## SrMg30CoO32 in P4/mmm
ML-r²SCAN+U results
hole mass: 16.9 m_e

## Tl2CdMnI6 in R-3
ML-r²SCAN+U+rVV10 results
hole mass: 1.02 m_e

## Cs2NaYCl6 in Fm-3m
ML-r²SCAN+rVV10 results
hole mass: 2.42 m_e

## NaCaHgSb in F-43m
ML-r²SCAN+rVV10 results
hole mass: 0.159 m_e

## WAsCoO6 in C2/c
ML-r²SCAN results
hole mass: 6.3 m_e

## RbF·H2O in Pnma
ML-r²SCAN results
hole mass: 16.7 m_e

## CsKMgBr4 in P21/m
ML-r²SCAN+U+rVV10 results
hole mass: 1.71 m_e

## Ti2(AsO4)2(SO4) in Cc
ML-r²SCAN results
hole mass: 5.7 m_e

## TlBi3O4Cl2 in Amm2
ML-r²SCAN+rVV10 results
hole mass: 1.63 m_e

## C12H15O2S4Sb in P-1
ML-r²SCAN+rVV10 results
hole mass: 6.6 m_e

## MgCdTe2 in Cc, carriers: holes
ML-HSE06 with spin-orbit coupling where it matters, averaged at 300 K, over all directions results
mean hole mass in HSE06: 0.71 mₑ

## TiNbVNi3O9 in Fmmm
ML-r²SCAN+U results
hole mass: 8.4 m_e